# Learned estimates of DFT results for known or invented materials

At the ML-HSE06+SOC level, GaAs/Al0.4375Ga0.5625As on In0.25Al0.75As(001) (remark: this method failed a lab check) shows a CBO (Al$_{0.4375}$Ga$_{0.5625}$As relative to GaAs) of 0.39 eV.

According to ML-r2SCAN with HSE06 band edges, the ZnO(10$\bar{1}$0)–Be interface (remark: this method failed a lab check) has an E$_{c}$ − E$_{F}$ at the interface of -0.36 eV.

According to ML-PBEsol, In$_{3}$Si$_{2}$Ni$_{5}$ in I$\bar{4}$3m, No. 217 has an electrical resistivity at 300 K of 15.3 uOhm cm.

At the ML-r2SCAN level, the O-terminated diamond(001)–Ta$_{2}$Si interface shows an interface energy per unit area of -2.57 J m⁻².

At the ML-r2SCAN level, amorphous SiO2/HfO2 with an oxide layer of 75% Ba and 25% In (remark: a learned potential made the glass; this method failed a lab check; the HfO2 is largely crystalline) shows a threshold-voltage change (ΔV$_{TH}$) of -1.149 V.

At the ML-r2SCAN+rVV10 with HSE06 band edges level, trigonal Te(10$\bar{1}$0) with a hexagonal CdSe(0001)A overlayer shows a VBO (CdSe relative to Te) of -0.79 eV.

According to ML-r2SCAN, K$_{3}$Sc(TaO$_{4}$)$_{2}$ in P$\bar{3}$m1, No. 164 has an effective mass of electrons of 0.94 m₀.

At the ML-r2SCAN with HSE06 band edges level, Be2Fe on Si(110), with segregated Ti (remark: this method failed a lab check) shows an E$_{c}$ − E$_{F}$ at the interface of 0.38 eV.

According to ML-PBEsol+SOC, PdAg$_{3}$ in Im$\bar{3}$, No. 204 has an electrical resistivity at 300 K of 2.79 uOhm cm.

According to ML-r2SCAN+U+rVV10, a (001)-oriented surface of Sc$_{3}$TiO$_{6}$ in P$\bar{1}$, No. 2 has an ionization energy of 3.44 eV.

According to ML-r2SCAN with HSE06's shift, a-S$_{9}$Ge$_{46}$Se$_{45}$ (remark: a learned potential made the glass; this method failed a lab check) has an estimated Tauc gap of 0.98 eV.

At the ML-r2SCAN level, crystalline Au$_{3}$Mo in contact with Al$_{2}$O$_{3}$ (remark: a learned potential made the glass; this method failed a lab check) shows a metal gate effective work function of 4.89 eV.

At the ML-r2SCAN with HSE06's shift level, amorphous 69La$_{2}$O$_{3}$-31Nb$_{2}$O$_{5}$ (mol%) (remark: a learned potential made the glass; this method failed a lab check) shows an estimated Tauc gap of 4.70 eV.

According to ML-r2SCAN, V in dilute solid solution in silver has a ΔH$_{sol}$ (elemental solute reference) of 1.01 eV.

According to ML-HSE06, Ca2LaGa5Cu2Se12 in P21/m has an estimated VBM–CBM gap of 1.86 eV.

At the ML-r2SCAN level, Mg$_{3}$Si$_{2}$As$_{4}$ in C2/c, No. 15 shows an effective mass of electrons of 0.33 m₀.